Surrogate-model predictions

Q: What does ML-predicted HSE06 give for a single Ga atom replacing Zr adjacent to Ta substituting for Hf in HfZrO4 (space group Pc) (an ordered alloy)?
A: The fixed-charge binding energy (q = -4) is -0.16 eV.

Q: What does ML-estimated HSE06 give for As on the N sublattice as a nearest neighbour of Ca occupying one Al site in 2H-AlN?
A: The E_B (neutral) is 1.04 eV.

Q: What does ML-estimated HSE06 give for the Cl_O-S_O pair in θ-Al2O3?
A: The binding energy, neutral complex from neutral partners is 0.35 eV.

Q: What does estimated HSE06 give for one Mn atom in an interstitial position and one Ag atom in place of a host Ga atom side by side in InGaZnO4 (space group P2/m) (an ordered alloy)?
A: The binding energy of the pair in charge state +1 is 2.61 eV.